compound	theory	mass density [g/cc]
a-Sb–Te–Se (19 at.% Sb, 50 at.% Te and 31 at.% Se)	an ML model of a learned potential	5.6
a-Si-Mg-Ti-O-N (cation ratio Si:Mg:Ti = 75:21:4, N/(N+O) = 0.17)	an ML model of a learned potential	2.5
amorphous Se oxynitride with 27% N	an ML model of a learned potential	3.8
amorphous Si11Sb7S82	an ML model of a learned potential	2.2